Machine-learning estimates, not calculations

{"formula": "baddeleyite-type HfO2", "case": "Hf at a site normally held by O next to N at an interstitial site", "xc": "surrogate HSE06", "remark": "shallow levels aren't counted", "-2/-3 level, VBM-referenced [eV]": 4.73}
{"formula": "sapphire (Al2O3)", "case": "Ga occupying one O site and the Zr-on-Al substitution side by side", "xc": "surrogate HSE06", "remark": "shallow levels aren't counted", "transition level above valence band (-1/-2) [eV]": 7.02}
{"formula": "bixbyite Y2O3", "case": "Ba on the Y site next to Sn on the Y site", "xc": "ML-estimated HSE06", "remark": "shallow levels aren't counted", "0/-2 level, VBM-referenced [eV]": 4.25}
{"formula": "β-Si3N4", "sg": "P63/m", "case": "lanthanum replacing a silicon atom paired with sodium on the silicon site", "xc": "ML-HSE06", "remark": "shallow levels aren't counted", "transition level above valence band (-1/-2) [eV]": 1.93}
{"formula": "monoclinic ZrO2", "sg": "P21/c", "case": "Cl on O's site next to Hf on Zr's site", "xc": "ML-predicted HSE06", "remark": "shallow levels aren't counted", "0/-1 charge-state transition energy above the VBM [eV]": 5.03}
{"formula": "wurtzite GaN", "case": "nearest-neighbor pair of a H atom at an interstitial site and Ti on the Ga site", "xc": "surrogate HSE06", "remark": "shallow levels aren't counted", "+2/0 ionization level above the VBM [eV]": 2.05}
{"formula": "quartz (SiO2)", "sg": "P3221", "case": "F_i-K_i complex", "xc": "ML-predicted HSE06", "remark": "shallow levels aren't counted", "E(0/-2) − E_VBM [eV]": 7.41}
{"formula": "cubic Sc2O3", "sg": "Ia-3", "case": "Al on Sc's site next to Ti on Sc's site", "xc": "ML-predicted HSE06", "remark": "shallow levels aren't counted", "(+1/0) level measured from the valence band maximum [eV]": 4.07}
{"formula": "4H-SiC", "sg": "P63mc", "case": "H at a C site next to Sc replacing a Si atom", "xc": "ML-HSE06", "remark": "shallow levels aren't counted", "0/-1 thermodynamic level (from VBM) [eV]": 1.34}
{"formula": "HfZrO4", "sg": "Pc", "case": "Be at a Hf site paired with a H interstitial, an ordered alloy", "xc": "ML-HSE06", "remark": "shallow levels aren't counted", "E(+2/+1) − E_VBM [eV]": 0.62}
{"formula": "β-Ga2O3", "case": "interstitial Ga next to interstitial N", "xc": "ML-HSE06", "remark": "shallow levels aren't counted", "transition level above valence band (+4/+2) [eV]": 1.05}
{"formula": "MgO", "sg": "Fm-3m", "case": "first-neighbour pair formed by K occupying one Mg site and the As-on-Mg substitution", "xc": "ML-predicted HSE06", "remark": "shallow levels aren't counted", "0/-1 ionization level above the VBM [eV]": 5.21}
{"formula": "rutile SnO2", "case": "Hf on Sn's site next to S on O's site", "xc": "ML-predicted HSE06", "remark": "shallow levels aren't counted", "energy of the +4/+2 transition above the valence band top [eV]": 0.94}
{"formula": "bixbyite In2O3", "case": "Be occupying one In site adjacent to Mn on the In sublattice", "xc": "ML-estimated HSE06", "remark": "shallow levels aren't counted", "transition level for 0/-1 relative to the VBM [eV]": 1.95}
{"formula": "anatase TiO2", "case": "Ba replacing a Ti atom next to Ga replacing a Ti atom", "xc": "ML-predicted HSE06", "remark": "shallow levels aren't counted", "+1/0 thermodynamic level (from VBM) [eV]": 0.78}
{"formula": "tetragonal SrTiO3", "case": "Ba substituting for Sr paired with one Fe atom in place of a host Sr atom at nearest-neighbour distance", "xc": "estimated HSE06", "remark": "shallow levels aren't counted", "0/-1 level relative to the VBM [eV]": 2.99}
{"formula": "wurtzite AlN", "sg": "P63mc", "case": "Ba_Al substitutional defect and one Zn atom in place of a host Al atom side by side", "xc": "ML-estimated HSE06", "remark": "shallow levels aren't counted", "0/-1 thermodynamic level (from VBM) [eV]": 1.46}